Estimated by a model fitted to DFT

a film of NbB(001) [Cmcm] on PtGe2(010) [Pnnm] was studied in ML-predicted r²SCAN+rVV10, where its ideal work of separation equals 3.02 J/m².
a film of TiB2(10-11) [P6/mmm] on TaB(010) [Cmcm] was studied in ML-predicted r²SCAN+rVV10, where its ideal work of separation equals 4.89 J/m².
I4/mmm Ba2ZnN2(001) on Ibam SiS2(010) was studied in ML-predicted r²SCAN+rVV10, where its ideal work of separation equals 0.38 J/m².
a film of CrB4(100) [Pnnm] on Os(10-10) [P6_3/mmc] was studied in ML-predicted r²SCAN+rVV10, where its ideal work of separation equals 5.34 J/m².
Within ML-predicted r²SCAN+rVV10, Fm-3m LaMg3(110) on Fm-3m KBr(110) (remark: this method failed a lab check: work of separation) is found to have an ideal work of separation of 0.36 J/m².
a film of CdZnTe2(001) [P-4m2] [zincblende (100)] on CaTe(100) [Fm-3m] was studied in ML-predicted r²SCAN+rVV10, where its ideal work of separation equals 0.61 J/m².
Within ML-predicted r²SCAN+rVV10, a film of Nb3Te(110) [Pm-3n] on TiIr3(110) [Pm-3m] is found to have an ideal work of separation of 6.18 J/m².
Pm-3n V3Sb(100) on P6222 NbGe2(10-10) was studied in ML-predicted r²SCAN+rVV10, where its ideal work of separation equals 3.64 J/m².
Within ML-predicted r²SCAN+rVV10, a film of TiTc(100) [Pm-3m] on BaMoO3(111) [Pm-3m] is found to have an ideal work of separation of 3.61 J/m².
Within ML-predicted r²SCAN+rVV10, Fm-3m Pb(100) on R-3m LiCoO2(10-14) (remark: this method failed a lab check: work of separation) is found to have an ideal work of separation of 0.76 J/m².
a film of Ag2SO4(011) [Fddd] on KMgF3(110) [Pm-3m] was studied in ML-predicted r²SCAN+rVV10, where its ideal work of separation equals 0.86 J/m².
a film of Ge2As2Te5(0001) [P-3m1] on ScNbO4(010) [P2/c] was studied in ML-predicted r²SCAN+rVV10, where its ideal work of separation equals 0.37 J/m².
a film of TiTe2(0001) [P-3m1] on WSi2(110) [I4/mmm] was studied in ML-predicted r²SCAN+rVV10, where its ideal work of separation equals 1.05 J/m².
Within ML-predicted r²SCAN+rVV10, a film of Ni3Se2(10-11) [R32] on KNdS2(10-14) [R-3m] (remark: this method failed a lab check: work of separation) is found to have an ideal work of separation of 0.82 J/m².
Within ML-predicted r²SCAN+rVV10, a film of FeNi3(110) [Pm-3m] on Pd5B2(100) [C2/c] is found to have an ideal work of separation of 3.55 J/m².
Pm-3m TbHg(110) on P-6m2 MoP(10-10) was studied in ML-predicted r²SCAN+rVV10, where its ideal work of separation equals 2.77 J/m².
Within ML-predicted r²SCAN+rVV10, a film of Po(100) [Pm-3m] on Pt2Si(101) [I4/mmm] is found to have an ideal work of separation of 1.42 J/m².
Within ML-predicted r²SCAN+rVV10, Pcca BiGaO3(010) on R-3c IrF3(01-12) is found to have an ideal work of separation of 0.77 J/m².
a film of Fe3Al2Si4(010) [Cmcm] on MgS(100) [Fm-3m] was studied in ML-predicted r²SCAN+rVV10 (remark: this method failed a lab check: work of separation), where its ideal work of separation equals 0.66 J/m².
Within ML-predicted r²SCAN+rVV10, a film of SrF2(111) [Fm-3m] on Rb2PtS2(011) [Immm] is found to have an ideal work of separation of 0.3 J/m².
a film of MgF2(101) [P4_2/mnm] on NbBO4(110) [I4_1/amd] was studied in ML-predicted r²SCAN+rVV10, where its ideal work of separation equals 1.45 J/m².
Within ML-predicted r²SCAN+rVV10, P21/c LaTaO4(001) on R-3c LaAlO3(10-14) is found to have an ideal work of separation of 1.78 J/m².
Pm-3m VTc(111) on Fm-3m Rb2O(111) was studied in ML-predicted r²SCAN+rVV10 (remark: this method failed a lab check: work of separation), where its ideal work of separation equals 0.58 J/m².
a film of VTc(110) [Pm-3m] on Xe(100) [Fm-3m] was studied in ML-predicted r²SCAN+rVV10 (remark: this method failed a lab check: work of separation), where its ideal work of separation equals 0.28 J/m².